Output of a DFT surrogate

1. Ge$_{0.5}$Si$_{0.5}$/Sn$_{0.125}$Ge$_{0.875}$ heterojunction grown on Si(001): ML-HSE06+SOC (remark: this method failed a lab check) hole barrier from the first layer into the second -0.80 eV
2. Ce$_{4}$Al$_{2}$Te$_{5}$ [C2/m, #12]: ML-DFT (r2SCAN) estimated band gap 0.00 eV